At the ML-HSE06 hybrid DFT level, C8H11N5O4 in P-1, #2 shows an estimated E_gap of 3.88 eV.
At the ML-HSE06 hybrid DFT level, AtBr3O8Rb8 in Cm, #8 shows an estimated E_gap of 2.94 eV.
At the ML-HSE06 hybrid DFT level, HfN2Pa2Si in I-4m2, #119 shows an estimated E_gap of 0.00 eV.
At the ML-HSE06 hybrid DFT level, Ni3O5V in Pbcm, #57 shows an estimated E_gap of 2.70 eV.
According to ML-HSE06 hybrid DFT, Al2CdSb4Si in I-4, #82 has an estimated E_gap of 1.32 eV.
According to ML-HSE06 hybrid DFT, CdO7Pt3 in P-1, #2 has an estimated E_gap of 2.60 eV.
According to ML-HSE06 hybrid DFT, F14KrTi2Zn2 in P-1, #2 has an estimated E_gap of 4.68 eV.
According to ML-HSE06 hybrid DFT, CoGd7Sc8Te16 in R-3m, #166 has an estimated E_gap of 0.00 eV.